A fitted model's guesses for possibly hypothetical materials:

1. Mn9Al2InB12 (Pmmm), (001) surface: ML-DFT (r2SCAN) E_ads of OH (r2SCAN) -1.00 eV
2. ordered Ge0.5Sn0.5O2 (100) (Cmmm): an ML model of the study of adsorption in HSE06+D4 (starting from r2SCAN+rVV10's structures) CO adsorption energy (HSE06+D4) -0.77 eV
3. Zn3AlPS3 (110) (Amm2): ML-RPBE E_ad of O using RPBE 0.73 eV
4. Mn3Ga intermetallic (Fm-3m), (110) face: ML-RPBE E_ad of H using RPBE -0.55 eV
5. Na2ScAs3S7 (111) (Pnma): ML-DFT (r2SCAN) E_ads of OH (r2SCAN) 0.09 eV
6. ScFePd6 (Fm-3m), (111) surface: ML-DFT (r2SCAN) oxygen adsorption energy calculated with the r²SCAN functional -0.20 eV
7. LaSbS3 (102) (P21/c): ML-DFT (r2SCAN) hydrogen adsorption energy calculated with the r²SCAN functional 0.44 eV
8. Ni6O7 (P-1), (104) surface: ML-DFT (r2SCAN) oxygen adsorption energy calculated with the r²SCAN functional 2.71 eV
9. Co2RhGe2 (cobalt rhodium germanide) (P-3m1), (01-13) face: an ML model of the study of adsorption in HSE06 (starting from r2SCAN's structures) DFT-HSE06 adsorption energy of atomic hydrogen -0.51 eV
10. Ca6Te5Se (C2/m), (100) surface: an ML model of the study of adsorption in HSE06 (starting from r2SCAN's structures) HSE06 adsorption energy of CH3 1.96 eV
11. Sr7Nb6O21 (strontium niobium oxide) (R-3), (0001) face: an ML model of the study of adsorption in HSE06 (starting from r2SCAN's structures) HSE06 adsorption energy of CO -0.30 eV
12. Ti4Rh15Sn intermetallic (P4/mmm), (100) face: ML-RPBE ΔE_CO* (RPBE) -1.94 eV
13. TiMnFe4 intermetallic (F-43m), (111) face: an ML model of the study of adsorption in HSE06 (starting from r2SCAN's structures) HSE06 adsorption energy of CO -2.16 eV
14. V6IrAs (vanadium iridium arsenide) (Pm-3), (100) face: ML-RPBE E_ad of H using RPBE -0.81 eV
15. Ta3Cr8Al (P3m1), (0001) surface: an ML model of the study of adsorption in HSE06+D4 (starting from r2SCAN's structures) CH3 adsorption energy (HSE06+D4) -0.59 eV
16. AlV47Ge6 (aluminum vanadium germanide) (P-6), (20-21) face: ML-RPBE E_ad of O using RPBE -2.75 eV
17. Sr2FeCuGe2 (P-6m2), (10-10) surface: ML-DFT (r2SCAN) hydrogen adsorption energy calculated with the r²SCAN functional -0.60 eV
18. Pd2SiP (010) (Pbca): an ML model of the study of adsorption in HSE06 (starting from r2SCAN's structures) HSE06 adsorption energy of OH -0.68 eV
19. V2Mo3Al intermetallic (P4/mmm), (001) face: ML-DFT (r2SCAN) E_ads of NH3 (r2SCAN) -0.98 eV
20. AgFe2 intermetallic (C2/m), (11-1) face: ML-DFT (r2SCAN) E_ads of OH (r2SCAN) -0.81 eV
21. ZrNbGe (zirconium niobium germanide) (P4/nmm), (001) face: ML-RPBE E_ad of C using RPBE 2.26 eV
22. Hf4MnPd intermetallic (P4/mmm), (112) face: ML-DFT (r2SCAN) oxygen adsorption energy calculated with the r²SCAN functional -3.44 eV
23. K3Sc10Pd2Nb15O50 (001) (P2/m): an ML model of the study of adsorption in HSE06 (starting from r2SCAN's structures) HSE06 adsorption energy of NH3 -1.10 eV
24. Ti5CrCo6 intermetallic (Cmmm), (010) face: an ML model of the study of adsorption in HSE06 (starting from r2SCAN's structures) HSE06 adsorption energy of CO -2.52 eV